# Estimates from a network trained on simulations for real and hypothetical materials (not calculations)

ML-r²SCAN+rVV10 predicts that Rb3MgSc2Br9Cl2 [R-3c, rhombohedral] has a basal-plane hole effective mass of 1.76 mₑ. ML-r2SCAN meta-GGA predicts that Li8HfO6 [P63cm] has a basal-plane hole effective mass of 5.5 mₑ. ML-r2SCAN meta-GGA gives TiTa(PO4)3 [R3c, rhombohedral] a basal-plane hole effective mass of 5.2 mₑ. ML-r2SCAN meta-GGA gives CaTiMoO6 [P-31c] a basal-plane hole effective mass of 4.6 mₑ. ML-r2SCAN meta-GGA gives CdBeO2 [I-42d, tetragonal] a basal-plane hole effective mass of 2.09 mₑ. ML-r2SCAN meta-GGA gives NaGa(SeO3)2 [I-42d, tetragonal] a basal-plane hole effective mass of 10.2 mₑ. ML-r2SCAN meta-GGA gives Y2Mg3Hg3S9 [P-31c, trigonal] a basal-plane hole effective mass of 1.38 mₑ. ML-r²SCAN+rVV10 predicts that SrCa2Se3 [P-3m1, trigonal] has a basal-plane hole effective mass of 0.77 mₑ. ML-r²SCAN+U gives SrNi(CO3)2 [R-3, rhombohedral] a basal-plane hole effective mass of 2.44 mₑ. ML-r²SCAN+U gives Zn2Sn3O8 [R-3m, rhombohedral] a basal-plane hole effective mass of 4.3 mₑ. ML-r2SCAN meta-GGA predicts that TlAl(SO4)2 [R-3, rhombohedral] has a basal-plane hole effective mass of 4.0 mₑ. ML-r²SCAN+rVV10 gives NaAg2YCl6 [R3] a basal-plane hole effective mass of 3.6 mₑ. ML-r²SCAN+rVV10 gives Nd7RuSe12 [R-3, rhombohedral] a basal-plane hole effective mass of 4.6 mₑ. ML-r2SCAN meta-GGA gives Rb4GeW4O16 [I4_1/a, tetragonal] a basal-plane hole effective mass of 21.0 mₑ. ML-r2SCAN meta-GGA predicts that AuGaS2 [R-3m, rhombohedral] has a basal-plane hole effective mass of 0.68 mₑ. ML-r²SCAN+rVV10 gives Ba10N5BrCl4 [R-3m] a basal-plane hole effective mass of 1.92 mₑ.